All values below are estimates from a machine-learned model of what the named method would give, not calculations or measurements. Some random noise has been added.

Question: For AuCu on Si(001) with an extra Al atom between lattice sites at the interface (remark: an idealized interface), what is the segregation energy (dopant energy at the best interface site minus that inside the semiconductor) in surrogate r2SCAN? Answer: -2.1 eV.
Turning to substitutional As on the Ge site located at the Ge(001)/Y boundary (remark: an idealized interface), the surrogate r2SCAN dopant segregation energy (best interface site relative to the semiconductor interior, negative if the interface is preferred) amounts to about -1.54 eV.
The surrogate r2SCAN result for the interface segregation energy of an extra Nb atom between lattice sites placed at the TiAl-on-Si(111) interface (remark: an idealized interface) is -2.5 eV.
Density functional theory with surrogate r2SCAN puts the segregation energy per dopant atom for a single Cl interstitial located at the Si(110)/Mo$_3$Ga (relaxed from COD 4003990) boundary (remark: an idealized interface) at -3.8 eV.
In this work, the dopant segregation energy for Bi (arsenic type) on SiGe(001) with interstitial Zr at the interface (remark: an idealized interface) at the surrogate r2SCAN level is -1.3 eV.
What does surrogate r2SCAN give for the segregation energy per atom (most stable interface position minus a position inside the semiconductor) of the Ru_i defect at the interface of PtGe$_2$ on Si(110) (remark: an idealized interface)? -1.91 eV.
The surrogate r2SCAN number for the segregation energy (best interface site versus semiconductor bulk, negative values favour pile-up) of interstitial Zn at the Si(001) face beneath a layer of Pd (remark: an idealized interface) is -2.49 eV.
The surrogate r2SCAN data give the bulk-to-interface transfer energy (dopant energy at the best interface site minus that in the semiconductor) for an interface between amorphous Y$_2$O$_3$ and Si(001) containing substitutional As (remark: an idealized interface; a learned potential made the glass) as -0.7 eV.
In this work, the interface segregation energy (lowest-energy interface site minus semiconductor bulk site) for a single Ga atom replacing Ge at the interface of Ge(110) with an overlayer of Ni$_3$Si (remark: an idealized interface) at the surrogate r2SCAN level is 0.0 eV.
System: a single Te atom replacing Si at the YCu$_2$/Si(111) interface (remark: an idealized interface); functional: surrogate r2SCAN; interface segregation energy (lowest-energy interface site minus semiconductor bulk site): about -2.15 eV.
Entry for substitutional B at the plane of contact between Ti (hcp) and Ge(110) (remark: an idealized interface): surrogate r2SCAN minimum segregation energy (interface minus semiconductor interior, at the most favourable site) = -0.82 eV.
Applied to Zn at a site normally held by Si at an interface site in the TiAl$_2$/Si(110) stack (remark: an idealized interface), surrogate r2SCAN gives the interfacial dopant segregation energy as -1.5 eV.
The table lists the surrogate r2SCAN solute segregation energy (energy with the dopant at its preferred interface site less that with it in the semiconductor) for Al at an interstitial site where Pt$_5$Ga$_3$ meets Si(001) (remark: an idealized interface) as about -2.52 eV.
At the surrogate r2SCAN level, the segregation energy (minimum dopant energy over interface sites minus its energy within the semiconductor) for a substitutional Bi atom at the plane of contact between Ru (hcp) and Si(110) (remark: an idealized interface) is -0.97 eV.
